Estimated by a model fitted to DFT

| Compound | Symmetry | System | Theory | Remark | Result |
|---|---|---|---|---|---|
| wurtzite ZnO | P63mc | 1NN complex of substitutional Mo on the Zn site with the O vacancy | ML-predicted HSE06 | shallow levels aren't counted | +2/+1 level relative to the VBM 1.69 eV |
| Si2N2O | Cmc21 | complex of K at a Si site and Si on the N site | ML-HSE06 | shallow levels aren't counted | ε(-2/-3) referenced to the valence band edge 4.65 eV |
| HfZrO4 | Pc | first-neighbour pair formed by Sb at a site normally held by Hf and Ta on the Hf sublattice, an ordered alloy | ML-HSE06 | shallow levels aren't counted | E(0/-1) − E_VBM 4.76 eV |
| β-Ga2O3 | - | Al on Ga's site next to interstitial Cu | surrogate HSE06 | shallow levels aren't counted | +2/+1 charge-state transition energy above the VBM 1.92 eV |
| bixbyite In2O3 | - | single C atom replacing In with Zr at a site normally held by In as its nearest neighbour | ML-HSE06 | shallow levels aren't counted | energy of the +2/+1 transition above the valence band top 2.59 eV |
| ferroelectric orthorhombic HfO2 | - | Ba replacing Hf paired with interstitial vanadium | ML-estimated HSE | shallow levels aren't counted | acceptor ionization energy (-1/0) 3.64 eV |
| wurtzite AlN | - | Fe-on-Al substitution next to a single Y atom replacing Al | surrogate HSE06 | shallow levels aren't counted | ε(+1/0) − E_V 0.55 eV |
| α-Al2O3 | - | I_O substitution beside Ge replacing an Al atom | estimated HSE06 | shallow levels aren't counted | 0/-2 charge-state transition energy above the VBM 7.02 eV |